Estimates, from a fitted model

# ML-estimated Debye temperature Θ_D [K]; ML-estimated nanoindentation hardness [GPa]; ML-estimated average atomic volume [Å³]; ML-estimated melting point [K]; ML-estimated formation enthalpy per atom [eV per atom]
CeAgCu4 263 4.65 15.83 1183 -0.16
Cs6Nb3Bi4Br33 108 0.70 36.1 666 -1.2
SrCr1.9Fe0.1As2 257 3.65 20.1 1562 -0.61
CeCrP2O6 404 8.1 13.58 1511 -2.8
MnZn2Se3 242 1.42 23.6 1492 -0.9
Os7B2.8C0.2 389 15.8 11.68 2314 -0.09
Hf2NiAs2 (P63/mmc) 322 4.78 16.88 1986 -1.0
PSbS 223 1.60 24.4 760 -0.19
Ca3LiMnO6 560 7.3 11.51 1865 -2.7
ZrPt2O2 282 6.9 13.19 1885 -1.9
La(GaNi)2 228 4.09 17.74 1289 -0.57
SnAu2 161 2.14 19.47 848 -0.12
TiPRu2 443 10.1 13.24 2072 -0.8
TiSb2W 327 4.59 19.53 1680 -0.28
SrCo2 (Fd-3m) 242 2.98 17.79 1201 0.10
AlS2 391 3.49 19.69 1166 -1.1